Machine-learning estimates, not calculations

At the surrogate r2SCAN+rVV10 level, InTe(100)/cubic ZrO2(111) (remark: this method failed a lab check: work of separation) shows a work of separation of 0.44 J/m². According to surrogate r2SCAN+rVV10, Fm-3m Fe3Si(110) on P-4m2 AlInP2(100) [zincblende (110)] (remark: this method failed a lab check: work of separation) has a work of separation of 2.36 J/m². According to surrogate r2SCAN+rVV10, the Y(0001)–B-type pentoxide-structured Ta2O5(100) interface (remark: this method failed a lab check: a work of adhesion's change between two substrates) has a work of separation of 2.42 J/m². According to surrogate r2SCAN+rVV10, Ti2GaC(0001)/cubic ZrO2(111) (remark: this method failed a lab check: work of separation) has a work of separation of 2.51 J/m².